{"formula": "hexagonal ZrNi3(0001)/orthorhombic IrSi(010) interface", "xc": "ML-r²SCAN+rVV10", "remark": "this method failed a lab check", "work of separation [J/m²]": 4.21}
{"formula": "CdZnSi2P4", "sg": "I-4", "case": "interstitial H", "xc": "an ML model of the study of a defect (r²SCAN, against HSE06's band edges)", "remark": "further charges may be stable", "defect's formation energy in mid-gap, under the growth that favours it [eV]": 1.55}
{"formula": "R32 Ni3Se2(10-11) on Pnma BaCO3(001), fit 2", "xc": "ML-r²SCAN+rVV10", "remark": "this method failed a lab check", "work of separation [J/m²]": 0.34}
{"formula": "AlSi3O2", "sg": "P-3m1, no. 164", "case": "temperature: 300", "xc": "ML-DFT-r2SCAN", "mean lattice thermal conductivity with one isotope of each element at 300 K by the Boltzmann equation in r2SCAN [W/(m K)]": 22.0}